ML estimates for possibly hypothetical materials (not first-principles results):

Al₂Si₄O₁₁ (space group P1̄), B_Si defect, Δμ at the growth limit of lowest defect ΔHf; ML-r2SCAN+rVV10 with HSE06 band edges (remark: further charges may be stable); formation energy for EF in the middle of the band gap: 0.12 eV
Sb₀.₄₃S₀.₃₄Ge₀.₂₃ glass; ML-r2SCAN with HSE06's shift (remark: a learned potential made the glass; this method failed a lab check); estimated Tauc gap energy ET: 0.43 eV
fcc palladium, Rh in dilute solid solution; ML-r2SCAN meta-GGA; heat of solution ΔH_sol from the pure element: 0.22 eV
Fe₉Si₈Te₄ (space group Pccn); ML-r2SCAN meta-GGA; G: 54 GPa
orthorhombic Cs₂S₃(010)/cubic ZnSe(100) heterostructure; ML-r2SCAN+rVV10 with HSE06 band edges; valence band offset ΔEv (positive if lower in ZnSe): 0.20 eV
ScThS (space group Pnma); ML-r2SCAN+rVV10; ΔEf: -1.34 eV/atom
NiTi₄(PO₄)₆ (space group R3̄); ML-r2SCAN meta-GGA; effective mass of electrons: 26.9 m_0
strontium manganese fluoride SrMnF₆ (space group Fm3̄m), (331) surface, from the bulk band edges; ML-r2SCAN+U; ionization energy: 9.50 eV
junction between SrₓCa₁₋ₓTiO₃ (x = 0.5) and KTaₓSb₁₋ₓO₃ (x = 0.75) (substrate: Ba₀.₅Pb₀.₅TiO₃(001)); an ML model of a dielectric-dependent hybrid + spin-orbit coupling (remark: this method failed a lab check); conduction band offset ΔEc (positive if lower in Sr₀.₅Ca₀.₅TiO₃): -0.02 eV
manganese aluminum tantalum oxide MnAlTaO₆ (space group P4₂nm); ML-HSE06 hybrid DFT; electronic part of the relative permittivity (εel): 5.27
iridium tin oxide IrSnO₅ (space group C2/c), interchange of one Ir atom and one Sn atom, charge: 0; ML-r2SCAN meta-GGA; energy cost of swapping two nearby atoms: 0.71 eV
AgBi₁₅O₈F₃₂ (space group P1); ML-r2SCAN+rVV10; ΔEf: -2.28 eV/atom
Pnma ThS2(100) on P-4m2 HgCdTe2(100) [zincblende (110)]; ML-r2SCAN+rVV10 with HSE06 band edges; valence band offset ΔEv (positive if lower in HgCdTe₂): -1.24 eV
amorphous Ta59In35Si6 oxide; ML-r2SCAN+rVV10 (remark: a learned potential made the glass); ρ: 7.26 g cm⁻³
Mg₃TiTl₂Cu₂SnTe₈ (space group P1̄); ML-r2SCAN and r2SCAN+rVV10; electronic part of the relative permittivity (εel): 12.0
La₄NiGa₃ intermetallic (space group Pmm2); ML-r2SCAN meta-GGA; bulk modulus: 50.6 GPa
gold rhodium telluride AuRhTe₄ (space group P2/m), (100) surface; an ML model of the study of adsorption in HSE06 (starting from r2SCAN's structures); HSE06-calculated hydrogen adsorption energy ΔE_H: 0.08 eV
cubic ZnGa₂O₄(110)/monoclinic Y₂MoO₆(110) heterostructure; ML-r2SCAN+rVV10 with HSE06 band edges; valence band offset ΔEv (positive if lower in Y₂MoO₆): -0.31 eV
monolayer WSSe (Se side down) supported on Ti₃C₂Cl₂; ML-r2SCAN+rVV10; Wad (unrelaxed): 0.29 J m-2
Ni2Ti3O8 (space group C2/m), (20-1) surface, from the bulk band edges; ML-HSE06 hybrid DFT; ionization energy: 7.61 eV
junction between Si₁₋ₓGeₓ (x = 0.90625) and InₓGa₁₋ₓP (x = 0.3125) (substrate: Ge(110)); ML-HSE06 + spin-orbit coupling (remark: this method failed a lab check); valence band offset ΔEv (positive if lower in In₀.₃₁₂₅Ga₀.₆₈₇₅P): 0.92 eV
junction between InₓGa₁₋ₓAs (x = 0.375) and Hg₀.₃₁₂₅Cd₀.₁₈₇₅Mg₀.₅S₀.₃₁₂₅Se₀.₆₈₇₅ (substrate: In₀.₅Ga₀.₅As(001)); ML-HSE06 + spin-orbit coupling (remark: this method failed a lab check); conduction band offset ΔEc (positive if lower in In₀.₃₇₅Ga₀.₆₂₅As): 0.10 eV
YPb2 on GaN(0001); ML-r2SCAN with HSE06 band edges (remark: this method failed a lab check); φBn: 1.00 eV
Fm-3m AgBr(100) on P-3m1 MgO2H2(0001), fit 2; ML-r2SCAN+rVV10 with HSE06 band edges; valence band offset ΔEv (positive if lower in MgO₂H₂): 0.22 eV